Machine-learning estimates for possibly hypothetical materials (not simulated directly).

When Ga$_{17}$Si$_{42}$P$_{41}$ glass is calculated with ML-DFT-r2SCAN (remark: a learned potential made the glass), the DC dielectric constant is 14.0.

When amorphous Sb oxynitride with 17% N is calculated with ML-DFT-r2SCAN (remark: a learned potential made the glass), the DC dielectric constant is 23.7.

When 39.9Nb$_{2}$O$_{5}$·60.1ZrO$_{2}$ glass is calculated with ML-DFT-r2SCAN (remark: a learned potential made the glass), the DC dielectric constant is 23.3.

We ran ML-DFT-r2SCAN on 61.3Al$_{2}$O$_{3}$·29SiO$_{2}$·9.7HfO$_{2}$ glass (remark: a learned potential made the glass) and found that its DC dielectric constant is 8.2.

When amorphous Y67Si33 oxynitride with 35% N is calculated with ML-DFT-r2SCAN (remark: a learned potential made the glass), the DC dielectric constant is 16.4.

We ran ML-DFT-r2SCAN on 37Al$_{2}$O$_{3}$·34.2HfO$_{2}$·28.8ZrO$_{2}$ glass (remark: a learned potential made the glass) and found that its DC dielectric constant is 14.5.

When amorphous La78Al22 oxide is calculated with ML-DFT-r2SCAN (remark: a learned potential made the glass), the DC dielectric constant is 23.1.

When amorphous Si49B41Al10 oxide is calculated with ML-DFT-r2SCAN (remark: a learned potential made the glass), the DC dielectric constant is 3.82.